Machine-learning estimates, not calculations

HfO2 in P21/c, nitrogen migration by the interstitial mechanism, monoclinic, charge +3 by estimated r2SCAN => activation energy for migration 1.94 eV
Co in P63/mmc, Y substituting Co and migrating via a Co vacancy, hcp by estimated r2SCAN => rate-limiting migration barrier 1.3 eV
α-Al2O3, diffusing Ni interstitials in charge state +3 by ML-predicted r2SCAN => kinetic barrier to long-range diffusion 3.44 eV
BAs, interstitially diffusing N [0], zinc-blende by surrogate r2SCAN => activation energy for migration 1.52 eV
ZnTe in F-43m, interstitial lutetium diffusion, zinc-blende, charge +1 by ML-r2SCAN => kinetic barrier to long-range diffusion 1.37 eV
4H-SiC, Cl_C substitutional defect and Cl at an interstitial site side by side by surrogate HSE06 => binding energy evaluated at the conduction band's bottom 0.96 eV
zinc-blende GaAs, vacancy on the As sublattice directly beside the Se_As substitutional defect by ML-estimated HSE06 => pair binding energy for a Fermi level at mid-gap 0.35 eV
wurtzite GaN in P63mc, niobium at a gallium site next to a chlorine atom at an interstitial site by estimated HSE06 => fixed-charge binding energy (q = +1) 1.13 eV